Estimates for ideal, clean interfaces

Compound; Method; Remark; Separation work [J/m²]
P6_3/mcm Y5Si3 (0001) grown on R-3m PdCoO2 (0001); ML-r2SCAN+rVV10; -; 4.96
P63/mmc Ti2AlC(0001) on Cmcm InBr(110); ML-r2SCAN+rVV10; this method failed a lab check: work of separation; 2.39
Pm-3m HfRu (111) grown on Fddd TiGe2 (111); ML-r2SCAN+rVV10; -; 4.23
Fm-3m CsF (100) grown on P-3m1 TiS2 (0001); ML-r2SCAN+rVV10; -; 0.29
Fd-3m YRh2 (110) grown on Cmcm Hf3AlN (010); ML-r2SCAN+rVV10; -; 4.63
P-3m1 PdTe2 (0001) grown on P2_1/c Co2Al9 (101); ML-r2SCAN+rVV10; -; 1.66
I41/amd Mo2N(001) on P-3m1 Ta2C(01-11); ML-r2SCAN+rVV10; -; 4.23
Im-3m Mo(110) on P4mm PbTiO3(100); ML-r2SCAN+rVV10; this method failed a lab check: work of separation; 2.27
Immm Ti3B4(001) on F-43m AlAs(110); ML-r2SCAN+rVV10; this method failed a lab check: work of separation; 2.08
P6_3/mcm Ti5Si3 (0001) grown on Fm-3m Cs2SnCl6 (111); ML-r2SCAN+rVV10; this method failed a lab check: work of separation; 1.97
P6_3/mcm Hf5Si3 (10-10) grown on R3c BiAlO3 (11-20); ML-r2SCAN+rVV10; this method failed a lab check: work of separation; 4.12
C2/m NbSb2(20-1) on Pnma IrGe(011); ML-r2SCAN+rVV10; -; 1.72
Fm-3m RbBr (100) grown on R-3c AlF3 (10-14); ML-r2SCAN+rVV10; -; 0.3
Pnma LaFeO3 (110) grown on R-3c LaAlO3 (10-11); ML-r2SCAN+rVV10; -; 3.74
Pnma SrCO3 (001) grown on I4/m CsAgO (101); ML-r2SCAN+rVV10; -; 0.59
Fd-3m LaNi2(100) on Pca21 HfO2(110); ML-r2SCAN+rVV10; this method failed a lab check: work of separation; 1.98